Estimates for ideal, clean interfaces

Formula & Method & Remark & Work of interfacial separation [J/m2] \\
\hline
P4$_{2}$/mnm MoO$_{2}$ (101)/I$\bar{4}$2d CaGeN$_{2}$ (100) & ML-estimated r2SCAN+rVV10 & this method failed a lab check: work of separation & 2.48 \\
P4/mbm YB$_{4}$ (001)/P$\bar{3}$m1 Ta$_{2}$C (10$\bar{1}$0) & ML-estimated r2SCAN+rVV10 & - & 5.36 \\
I4/mmm Ca$_{4}$As$_{2}$O (001)/I4/mmm Ba$_{2}$PbO$_{4}$ (110) & ML-estimated r2SCAN+rVV10 & - & 1.21 \\
P4/mmm FePd (101)/Pm$\bar{3}$m TmIn$_{3}$ (100) & ML-estimated r2SCAN+rVV10 & - & 2.7 \\